Estimates from a network trained on simulations (not first-principles results)

TaHfLaSe₆(112̄2) (P312)
functional: ML-r2SCAN
surface energy per unit area: 0.30 J/m2

amorphous In35Ge29Al19Ga17 oxide
functional: ML-r2SCAN
remark: a learned potential made the glass
DC dielectric constant: 11.5